# Neural-network predictions for materials that may not exist

We ran ML-r2SCAN+rVV10 on SmRhSe$_3$ (Pnma) and found that its hole mass is 0.77 m0.
We ran ML-r2SCAN+rVV10 on bilayer Ti2PSe2 (remark: this method failed a lab check) and found that its work of separation is 0.374 J/m^2.
When Na$_2$Mn$_3$F$_8$ (P$\bar{1}$) is calculated with ML-r2SCAN+U, the hole mass is 15.1 m0.
When Zn2NiSn2Pd2Pt (Cmmm) is calculated with ML-r²SCAN, the K$_0$ is 146 GPa.
We ran ML-r2SCAN+rVV10 with HSE06 band edges on antisite potassium on the fluorine sublattice in KBe$_2$AlF$_8$ (R$\bar{3}$m) (remark: further charges may be stable) and found that its (1-/0) thermodynamic transition level above the valence band edge is 8.62 eV.
When the (201) surface of La2Pd2Al (C2/c) is calculated with ML-r²SCAN, the surface energy γ is 1.04 J/m^2.
When CsAlUS$_5$ (P4/mmm) is calculated with ML-r2SCAN+rVV10, the conduction-band effective mass is 10.4 m0.
When ZrTe3 on Si(111) is calculated with ML-r2SCAN with HSE06 band edges (remark: this method failed a lab check), the Φ$_{Bn}$ is 0.45 eV.
We ran ML-r²SCAN on a (112) slab of Sr$_4$AuZn$_3$ (P4/mmm) and found that its surface energy γ is 0.59 J/m^2.
When C$_6$H$_{19}$N$_7$O$_4$ (P$\bar{1}$) is calculated with ML-r2SCAN+rVV10, the shear modulus is 7.1 GPa.
When a film of orthorhombic SrSnO$_3$(001) on monoclinic Lu$_2$WO$_6$(001) is calculated with ML-r2SCAN+rVV10 with HSE06 band edges, the band offset VBM(SrSnO$_3$) − VBM(Lu$_2$WO$_6$) is 0.15 eV.
When CaCe$_3$PaO$_{10}$ (I4/mmm) is calculated with ML-GGA-PBEsol, the shear modulus is 71 GPa.
We ran ML-HSE on a (10$\bar{1}$0) slab of Fe$_4$Pt$_3$O$_{12}$ (P6$_3$/mmc) (from the bulk band edges) and found that its ionization potential is 6.87 eV.
We ran ML-r2SCAN+rVV10 on amorphous Sr$_{0.34}$Hf$_{0.25}$La$_{0.22}$Si$_{0.19}$O$_{1.55}$ (remark: a learned potential made the glass) and found that its formation energy E$_f$ is -3.49 eV atom⁻¹.
When Ta$_3$S$_4$(10$\bar{1}$0) (P6$_3$/m) covered by hexagonal Ru(0001) is calculated with ML-r2SCAN+rVV10 (remark: this method failed a lab check), the work of separation is 2.54 J/m^2.
We ran ML-r²SCAN on a (130) slab of Y$_3$InS$_6$ (Cmc2$_1$) and found that its ionization potential is 5.81 eV.
When C14H20Cl2Br2Li2O7S2 (C2) is calculated with ML-r2SCAN+rVV10, the shear modulus is 5.7 GPa.
We ran ML-r2SCAN+U on MgMnMoO$_4$ (Imma) and found that its shear modulus is 51 GPa.
When RbLiSnO$_2$ (C2/m) is calculated with ML-r2SCAN+rVV10, the hole mass is 1.92 m0.
We ran ML-r²SCAN on the (010) surface of ZnGa6Al5Ge3O24 (Cm) and found that its surface energy γ is 1.43 J/m^2.
We ran ML-r²SCAN on a (001) slab of YAs$_3$Se$_6$ (P2$_1$/m) and found that its ionization potential is 5.44 eV.
We ran ML-r2SCAN+rVV10 on amorphous S80Sn20 oxide (remark: a learned potential made the glass) and found that its formation energy E$_f$ is -1.73 eV atom⁻¹.
We ran ML-r2SCAN+rVV10 on a (110) slab of ordered ZnSe$_{0.8}$Te$_{0.2}$ (I$\bar{4}$) and found that its ionization potential is 5.87 eV.
We ran ML-r²SCAN on Re$_3$TcC$_2$ (Pmn2$_1$) and found that its formation energy is -0.06 eV atom⁻¹.